Approximate values from a learned model (not first-principles results):

According to ML-DFT-r2SCAN, bismuth zirconium sulfide (Bi2ZrS5) (space group Pnma, #62) has a phonon band center of 177 1/cm.
According to ML-DFT-r2SCAN, Cs3RaB12H12Br3 (space group R-3m, #166) has a phonon band center of 825 1/cm.
At the ML-DFT-r2SCAN level, the Ta-Pt compound TaPt3 (space group Pmmn, #59) shows a phonon band center of 121 1/cm.
At the ML-r2SCAN+rVV10 level, cesium bismuth antimonide (Cs4BiSb3) (space group Cc, #9) shows a phonon band center of 69.4 1/cm.
According to ML-DFT-r2SCAN, zirconium scandium nitride (Zr3ScN) (space group Cmcm, #63) has a phonon band center of 220 1/cm.
At the ML-DFT-r2SCAN level, MnSb (manganese antimonide) (space group P4/mmm, #123) shows a phonon band center of 124 1/cm.
At the ML-r2SCAN+rVV10 level, barium cadmium selenide (BaCdSe2) (space group P-4m2, #115) shows a phonon band center of 106 1/cm.
At the ML-r2SCAN+rVV10 level, AgCuBeSiTe4 (space group I-4, #82) shows a phonon band center of 172 1/cm.
According to ML-DFT-r2SCAN, magnesium cobalt germanide (MgCoGe) (space group Pnma, #62) has a phonon band center of 200 1/cm.
At the ML-r2SCAN+rVV10 level, magnesium indium selenide (Mg3In2Se6) (space group R3, #146) shows a phonon band center of 165 1/cm.
According to ML-DFT-r2SCAN, lead aluminum chromium sulfide (PbAlCrS4) (space group Imma, #74) has a phonon band center of 220 1/cm.
According to ML-DFT-r2SCAN, GeIrPdRh (space group Cm) has a phonon band center of 156 1/cm.
According to ML-DFT-r2SCAN, lithium zinc gallium sulfide (LiZn2GaS4) (space group I-42m, #121) has a phonon band center of 237 1/cm.
According to ML-DFT-r2SCAN, Mg(SH)F (space group Pnma) has a phonon band center of 520 1/cm.
According to ML-r2SCAN+U, ReVN4 (space group Cm) has a phonon band center of 501 1/cm.
According to ML-DFT-r2SCAN, Cr3PoTe2O15 (space group P-1, #2) has a phonon band center of 391 1/cm.
According to ML-DFT-r2SCAN, Rh3HfS4 (space group P-43m) has a phonon band center of 208 1/cm.
According to ML-DFT-r2SCAN, barium hafnium telluride (BaHfTe2) (space group R-3, #148) has a phonon band center of 97 1/cm.
At the ML-DFT-r2SCAN level, BaSnF6 (barium hexafluorostannate) (space group P21/c, #14) shows a phonon band center of 261 1/cm.
At the ML-DFT-r2SCAN level, strontium manganese oxide (SrMn2O4) (space group Pbcm, #57) shows a phonon band center of 341 1/cm.
At the ML-r2SCAN+rVV10 level, Sr2CaFe2BiS7 (space group Ibam, #72) shows a phonon band center of 178 1/cm.
According to ML-DFT-r2SCAN, SmCoAsO (space group P4/nmm) has a phonon band center of 231 1/cm.
According to ML-DFT-r2SCAN, Ti2CAs (space group R-3m, #166) has a phonon band center of 304 1/cm.
According to ML-r2SCAN+rVV10, Sc2Se33S6 (space group P-62m, #189) has a phonon band center of 154 1/cm.
According to ML-DFT-r2SCAN, beta-zirconium molybdate has a phonon band center of 400 1/cm.
At the ML-r2SCAN+rVV10 level, Cs2Mg8Te8S3 (space group P-1, #2) shows a phonon band center of 157 1/cm.
At the ML-DFT-r2SCAN level, the Nb-Co compound Nb3Co2 (space group I41/acd, #142) shows a phonon band center of 174 1/cm.
According to ML-DFT-r2SCAN, MgGaON (space group P4/nmm, #129) has a phonon band center of 392 1/cm.
At the ML-DFT-r2SCAN level, barium calcium palladium sulfide (Ba3Ca3Pd4S2) (space group P21/m, #11) shows a phonon band center of 120 1/cm.
At the ML-DFT-r2SCAN level, Y2SiO4(CN2) (space group P1, #1) shows a phonon band center of 494 1/cm.
At the ML-DFT-r2SCAN level, iron manganese tin sulfide (Fe2MnSnS4) (space group I-4, #82) shows a phonon band center of 195 1/cm.
At the ML-DFT-r2SCAN level, Heusler Cu2ZrIn shows a phonon band center of 138 1/cm.